* InAs0.125P0.875/In0.5Ga0.5P, coherently strained to (001)-oriented InP: ML-HSE06+SOC (remark: this method failed a lab check) valence-band edge of InAs0.125P0.875 above that of In0.5Ga0.5P -0.1 eV
* GaAs/In0.3125Al0.625Ga0.0625As, coherently strained to (001)-oriented GaAs: ML-HSE06+SOC (remark: this method failed a lab check) valence-band edge of GaAs above that of In0.3125Al0.625Ga0.0625As 0.2 eV
* In0.9375Ga0.0625As0.75Sb0.25/In0.4375Al0.5625As0.4375P0.5625, coherently strained to (001)-oriented GaSb: ML-HSE06+SOC (remark: this method failed a lab check) valence-band edge of In0.9375Ga0.0625As0.75Sb0.25 above that of In0.4375Al0.5625As0.4375P0.5625 0.5 eV
* Al0.5Ga0.5Sb/Cd0.375Mg0.625Te on GaSb(001): ML-HSE06+SOC (remark: this method failed a lab check) valence-band edge of Al0.5Ga0.5Sb above that of Cd0.375Mg0.625Te 0.9 eV